Estimated by a model fitted to DFT

Within estimated HSE06, an As-on-Si substitution neighboring an I-on-Si substitution in 3C-carborundum (No. 216) (remark: shallow levels aren't counted) is found to have an E$_{CBM}$ - E(+1/0) of 0.2 eV.
A La-on-Hf substitution neighboring a N interstitial defect in ferroelectric orthorhombic hafnium(IV) oxide was studied in ML-predicted HSE06 (remark: shallow levels aren't counted), where its E$_{CBM}$ - E(0/−2) equals 3.3 eV.
Within ML-predicted HSE06, a Fe-on-Ga substitution neighboring an I-on-O substitution in beta-gallium sesquioxide (remark: shallow levels aren't counted) is found to have an E$_{CBM}$ - E(+4/+3) of 3.83 eV.
Within ML-predicted HSE06, Zr on Al's site next to interstitial Cl in wurtzite AlN (P63mc) (remark: shallow levels aren't counted) is found to have an E$_{CBM}$ - E(+2/+1) of 3.24 eV.
Within ML-predicted HSE06, a Si-on-O substitution neighboring a H interstitial defect in wurtzite zinc monoxide (remark: shallow levels aren't counted) is found to have an E$_{CBM}$ - E(+5/+3) of 2.4 eV.